Output of a DFT surrogate for known or invented materials

We ran ML-r²SCAN+rVV10 on Al-Si-La-O glass (cation ratio Al:Si:La = 46:46:8) (remark: a learned potential made the glass) and found that its formation energy is -3.13 eV/atom.

When Sr₆Ta₂O₁₁ (P1, #1) is calculated with ML-r²SCAN, the electron effective mass is 0.85 m_e.

We ran ML-r²SCAN on the (010) surface of Sr2BiMnO6 (P-1) and found that its surface energy is 0.77 J/m2.

When V₃S(110) (I4̄2m) with an AcH₂(111) (Fm3̄m) overlayer is calculated with ML-r²SCAN+rVV10 (remark: this method failed a lab check), the work of separation is 1.76 J/m².

When In on Ga's site in Cu2Ga2Te3S (C2) is calculated with ML-DD-RSH-CAM (remark: further charges may be stable), the transition level above valence band (+1/0) is 0.01 eV.

When BaMg₂As₂ (P3̄m1, #164) is calculated with ML-r²SCAN and r²SCAN+rVV10, the electronic permittivity is 7.89.

When Pb(111) on MgWO4(010) (wolframite structure) is calculated with ML-r²SCAN+rVV10 with HSE06 band edges, the electron barrier is 0.79 eV.

We ran an ML model of a dielectric-dependent hybrid + spin-orbit coupling on the β-Ga₁.₅Al₀.₅O₃/β-Ga₀.₇₅Al₁.₂₅O₃ heterojunction, pseudomorphic on β-In₀.₂₅Ga₁.₇₅O₃(001) (remark: this method failed a lab check) and found that its electron barrier from the first layer into the second is 0.68 eV.

When amorphous Si60Mg22B18 oxynitride with 43% N is calculated with ML-r²SCAN (remark: a learned potential made the glass), the static dielectric constant is 7.00.

When the (110) surface of Sr2Mg7NiTe9 (Cmcm) is calculated with ML-RPBE, the adsorption energy of N by RPBE is 0.29 eV.

When the (101̄1) SrAg₃Au₂ surface (P6/mmm, #191) is calculated with ML-r²SCAN, the work function is 3.84 eV.

When a K(110) (Im3̄m)/GaN(101̄0) (P6₃mc) stack is calculated with ML-r²SCAN+rVV10 with HSE06 band edges (remark: this method failed a lab check), the electron barrier is 0.86 eV.

When the (111) Nb₃Ru surface (Fm3̄m, #225) is calculated with ML-r²SCAN, the surface energy is 2.80 J/m2.

We ran ML-r²SCAN+rVV10 on ordered LiInGaTe₀.₇₅Se₁.₅S₀.₇₅ (P1̄, #2) and found that its estimated band gap is 1.43 eV.

When the Al-terminated LiAlO₂(101)–NiAl(110) interface is calculated with ML-r²SCAN+rVV10 with HSE06 band edges, the electron barrier is 2.90 eV.

We ran ML-r²SCAN+rVV10 with HSE06 band edges on a Pd₅B₂(100) (C2/c)/InP(110) (F4̄3m) stack (remark: this method failed a lab check) and found that its electron barrier is 0.48 eV.

When ordered Hg₀.₂₅Cd₀.₇₅Se₂ (R3̄, #148) is calculated with ML-r²SCAN and r²SCAN+rVV10, the electronic permittivity is 9.8.

We ran ML-r²SCAN on the (210) ordered BeSiAs₁.₅P₀.₅ surface (C2, #5) and found that its surface energy is 1.11 J/m2.

When La₂GePt₆ (P2₁/m, #11) is calculated with ML-r²SCAN, the shear modulus is 41.9 GPa.

When Sr₂O(OH)₂ (P3̄m1, #164) is calculated with ML-HSE, the electronic permittivity is 2.69.

We ran ML-r²SCAN+rVV10 on Hf₃₅La₃O₃₆.₅N₂₅.₄ glass (remark: a learned potential made the glass) and found that its density is 9.66 g/cm³.

When InNd₂CuPo₄ (Cmcm, #63) is calculated with ML-r²SCAN, the bulk modulus is 35.0 GPa.

We ran ML-r²SCAN+rVV10 on amorphous P48La34Te18 oxide (remark: a learned potential made the glass) and found that its density is 4.58 g/cm³.

When Co₂Ni₃P₃ (P4mm, #99) is calculated with ML-r²SCAN, the resistivity at 300 K is 28.7 μΩ cm.